Surrogate-model predictions

[estimated r2SCAN+rVV10] Pnma NiGe(001) on Fm-3m Pt(100): work of separation = 4.12 J/m^2
[estimated r2SCAN+rVV10] TiAl(101) (P4/mmm)/WSe2(0001) (P63/mmc) (remark: this method failed a lab check: work of separation): work of separation = 0.84 J/m^2
[estimated r2SCAN+rVV10] Cu3Al(100) (Pmmn)/TiB(001) (Pnma): work of separation = 3.51 J/m^2
[estimated r2SCAN+rVV10] I4/m Ta4N5(001) on I4/mcm Fe2B(001): work of separation = 3.21 J/m^2
[estimated r2SCAN+rVV10] Pm-3m ZrRh3(100) on Pmmn TaNi3(010): work of separation = 4.88 J/m^2
[estimated r2SCAN+rVV10] Y3Ge4(001) (Cmcm)/Ta3AlC2(0001) (P63/mmc): work of separation = 3.56 J/m^2
[estimated r2SCAN+rVV10] Fm-3m ZrB12(100) on Fm-3m Rh(100): work of separation = 5.45 J/m^2
[estimated r2SCAN+rVV10] Ti3AlC2(0001) (P63/mmc)/YSF(0001) (P63/mmc) (remark: this method failed a lab check: work of separation): work of separation = 1.52 J/m^2
[estimated r2SCAN+rVV10] TlF3(010) (Pnma)/CdZnTe2(112) (P-4m2) [zincblende (110)]: work of separation = 0.9 J/m^2
[estimated r2SCAN+rVV10] Sb(0001) bonded to Ta2O5(110) (B-type pentoxide structure) (remark: this method failed a lab check: a work of adhesion's change between two substrates): work of separation = 0.38 J/m^2
[estimated r2SCAN+rVV10] YSi2(10-11) (P6/mmm)/WB2(0001) (P63/mmc): work of separation = 3.9 J/m^2
[estimated r2SCAN+rVV10] Pd(001) bonded to MoB(112) (α-MoB structure) (remark: this method has passed no lab check, and failed one on pairs that react): work of separation = 4.12 J/m^2
[estimated r2SCAN+rVV10] Ti(0001) (P63/mmc)/HfW2(111) (Fd-3m): work of separation = 5.75 J/m^2
[estimated r2SCAN+rVV10] Pb(100) (Fm-3m)/Bi2OS2(001) (P4/nmm) (remark: this method failed a lab check: work of separation): work of separation = 0.42 J/m^2
[estimated r2SCAN+rVV10] Ba3P4(110) (Fdd2)/ZnCl2(010) (Pna21): work of separation = 1.08 J/m^2
[estimated r2SCAN+rVV10] Ti3Al(10-10) (P63/mmc)/CaZn2As2(0001) (P-3m1) (remark: this method failed a lab check: work of separation): work of separation = 2.47 J/m^2